{"compound": "Zr3Si2 on AlGaN2(000-1)", "method": "ML-r²SCAN with HSE06 band edges", "remark": "this method failed a lab check", "Schottky barrier height for electrons [eV]": 1.74}
{"compound": "Lu₃Si₅/4H-SiC(0001) contact", "method": "ML-r²SCAN with HSE06 band edges", "remark": "this method failed a lab check", "Schottky barrier height for electrons [eV]": 1.28}
{"compound": "ZrCu₅/β-Ga₂O₃(-201) contact", "method": "ML-r²SCAN with HSE06 band edges", "remark": "this method failed a lab check", "Schottky barrier height for electrons [eV]": -0.09}
{"compound": "ZrN/c-BN(110) contact", "method": "ML-r²SCAN with HSE06 band edges", "remark": "this method failed a lab check", "Schottky barrier height for electrons [eV]": 2.78}
{"compound": "Mn₃GaC/diamond(100) contact", "method": "ML-r²SCAN with HSE06 band edges", "remark": "this method failed a lab check", "Schottky barrier height for electrons [eV]": 4.05}
{"compound": "Ru₂B₃/N-terminated diamond(100) contact", "method": "ML-r²SCAN with HSE06 band edges", "remark": "this method failed a lab check", "Schottky barrier height for electrons [eV]": 3.25}
{"compound": "NbAu₂/SiGe(110) contact", "method": "ML-r²SCAN with HSE06 band edges", "remark": "this method failed a lab check", "Schottky barrier height for electrons [eV]": 0.71}
{"compound": "Ta₃B₄/α-Ga₂O₃(0001) contact", "method": "ML-r²SCAN with HSE06 band edges", "remark": "this method failed a lab check", "Schottky barrier height for electrons [eV]": 0.41}
{"compound": "Ag3Sb on Si(110)", "method": "ML-r²SCAN with HSE06 band edges", "remark": "this method failed a lab check", "Schottky barrier height for electrons [eV]": 0.67}
{"compound": "NbSi2 on ZnO(10-10)", "method": "ML-r²SCAN with HSE06 band edges", "remark": "this method failed a lab check", "Schottky barrier height for electrons [eV]": -0.13}
{"compound": "ErZn₁₂/c-BN(110) contact", "method": "ML-r²SCAN with HSE06 band edges", "remark": "this method failed a lab check; 4f levels left out", "Schottky barrier height for electrons [eV]": 2.40}
{"compound": "ZrZn/ZnO(000-1) contact", "method": "ML-r²SCAN with HSE06 band edges", "remark": "this method failed a lab check", "Schottky barrier height for electrons [eV]": 0.04}